Neural-network predictions

[ML-r2SCAN with HSE06 band edges] TaMoN in contact with BAs(001) (remark: this method failed a lab check): Schottky barrier to the conduction band = 1.3 eV
[ML-r2SCAN meta-GGA] Nb4GaC2As in No. 187: intrinsic resistivity at 300 K = 26 μΩ·cm
[ML-HSE06 hybrid DFT] Rb2AgCaCl5 in No. 119: predicted band gap = 4.5 eV
[ML-r2SCAN+rVV10] AlP(110) (F-43m)/CdS(10-10) (P6_3mc) stack (remark: this method failed a lab check): work of separation = 0.7 J m-2
[an ML model of a learned potential] a-Ga5Ge38Si13Se19S25: density (d) = 3.7 g/cc
[ML-r2SCAN with HSE06's shift] amorphous 62.2HfO2·22Ta2O5·15.9SiO2 (remark: a learned potential made the glass; this method failed a lab check): predicted Eg (Tauc) = 5.0 eV
[ML-r2SCAN meta-GGA] HfTiBeCo3 in P1: predicted band gap = 0.0 eV
[an ML model of the study of a defect (r2SCAN+rVV10, against HSE06's band edges, with one trapped carrier's self-interaction removed)] Sr3Po2Cl2 in No. 166, lithium replacing strontium (remark: further charges may be stable): formation energy of the defect with the Fermi level at mid-gap, under growth conditions that favour it = 0.5 eV
[ML-r2SCAN+rVV10] F-43m TiPtSn(110) on R-3m Sr3V2O8(01-12) (remark: this method failed a lab check): work of separation = 1.4 J m-2
[ML-r2SCAN+rVV10 with HSE06 band edges] Co(0001) on SrMoO4(112) (scheelite structure): Schottky barrier to the conduction band = 1.0 eV
[ML-r2SCAN+rVV10] SrMg5Si2 in No. 71: shear modulus = 37 GPa
[ML-r2SCAN+rVV10] Cd4Te6O13Cl6 in No. 2: electron effective mass m* = 2.0 m_0